ML estimates for materials that may not exist (not simulated directly).

With ML-r2SCAN+rVV10, we obtain for BaSrMnS3 (Cmcm) a hole mass of 5 m_e.
Calculations on the (111) surface of Sc (Fm-3m) with ML-r²SCAN yield a work function of 3.7 eV.